ScCu contact on AlN (000-1) by ML-DFT (r2SCAN) -> interface energy 1.19 J/m²
Ge/SiSn (6.25% Sn) heterojunction on a (001) GaAs substrate by ML-HSE06+SOC (remark: this method failed a lab check) -> hole barrier from the first layer into the second 0.52 eV
Ac2BeGeO6 [P21/c], (010) surface by ML-DFT (r2SCAN) -> surface energy 1.13 J/m2
Hf41P36Nb23 glass by ML-DFT (r2SCAN) (remark: a learned potential made the glass) -> density 10.00 g/cm³
RuAl (110) in contact with AlF3 (01−12) by ML-r2SCAN+rVV10 (remark: this method failed a lab check) -> work of separation 0.46 J/m²
B1 O9 V3 [C2/c] by ML-DFT (r2SCAN) -> estimated band gap 2.52 eV
P1 Rb1 Sn1 [P63mc] by ML-r2SCAN and r2SCAN+rVV10 -> static dielectric constant 10.7
Cu3 O13 Ru4 Ti3 [P2] by ML-DFT (r2SCAN) -> estimated band gap 0.00 eV
Fe1 Ni4 Ru4 [P-3m1] by ML-DFT (r2SCAN) -> shear modulus 114 GPa
SiO2-Y2O3-Al2O3 glass (molar ratio 75:12.5:12.5) by ML-r2SCAN+rVV10 (remark: a learned potential made the glass) -> Young's modulus 83 GPa
La2FeB [R3m] by ML-r2SCAN+rVV10 -> formation energy -0.07 eV/atom
F1 I7 Sr3 [P3m1] by ML-r2SCAN+U+rVV10 -> estimated band gap 1.63 eV
Mg2ZrO4 [P4322] by ML-DFT (r2SCAN) -> mean lattice thermal conductivity with one isotope of each element at 300 K by the Boltzmann equation in r2SCAN 10.8 W/(m K)
Ta2B (001)/HfGeO4 (001) interface by ML-r2SCAN+rVV10 with HSE06 band edges (remark: this method failed a lab check) -> electron barrier 1.62 eV
Ba1 In2 O7 Pr2 [P42/mnm] by ML-DFT (r2SCAN) -> bulk modulus 137 GPa
TaMoN contact on ZnS (110) by ML-DFT (r2SCAN) -> interface energy 0.14 J/m²
ScNbO4 (110) with a CaMoO4 (001) overlayer, lattice match 2 by ML-r2SCAN+rVV10 (remark: this method failed a lab check) -> work of separation 1.17 J/m²
Li3PO4 [I-42m] by ML-DFT (r2SCAN) -> hole mass 4.5 m_e
In2O3-WO3-SnO2-SiO2 glass (molar ratio 35.1:27:25.7:12.2) by ML-r2SCAN with HSE06's shift (remark: a learned potential made the glass; this method failed a lab check) -> estimated Tauc gap 3.49 eV
Ga2O3-ZnO-SiO2-SnO2 glass (molar ratio 66.7:16.7:8.3:8.3) by ML-r2SCAN+rVV10 (remark: a learned potential made the glass) -> density 5.19 g/cm³
As12 Ga2 Ir2 P2 Ru4 Th1 [P-1] by ML-DFT (PBEsol) -> shear modulus 97 GPa
calcium in aluminum at 800 K by ML-DFT (r2SCAN) -> free energy of segregation to grain boundaries -1.06 eV
Pm-3m TbMg(100) on P212121 GeF2(101) by ML-r2SCAN+rVV10 with HSE06 band edges (remark: this method failed a lab check; 4f levels left out) -> electron barrier 1.80 eV
Co66P22Fe12 glass by ML-DFT (r2SCAN) (remark: a learned potential made the glass) -> density 7.90 g/cm³
amorphous Ti74Sr26 oxide by ML-DFT (r2SCAN) (remark: a learned potential made the glass) -> static dielectric constant 23.2
In0.4375Ga0.5625As0.3125P0.6875/InP on Si0.25Ge0.75(001) by ML-HSE06+SOC (remark: this method failed a lab check) -> electron barrier from the first layer into the second -0.17 eV
monolayer MoSi2N4 on TaC(100) by ML-r2SCAN+rVV10 with HSE06 band edges (remark: this method failed a lab check) -> electron barrier 0.01 eV
Bi1 Cs1 Se2 [R-3m] by ML-r2SCAN+rVV10 -> mean electron effective mass 0.235 m_e
(201)-oriented S1 Sb2 Te2 surface [Pnma], from the bulk band edges by ML-hybrid DFT (HSE06) -> ionization energy 4.98 eV
Pt (111) in contact with LaAlO3 (11−20) by ML-r2SCAN+rVV10 with HSE06 band edges -> electron barrier 2.35 eV
2L-TiNbTe4 by ML-r2SCAN+rVV10 (remark: this method failed a lab check) -> work of separation 0.371 J/m²
Ca6 K2 O15 Si4 [P2/c], F substitutional on O (F(O)) by ML-r2SCAN with HSE06 band edges (remark: further charges may be stable) -> transition level above valence band (+1/0) 5.75 eV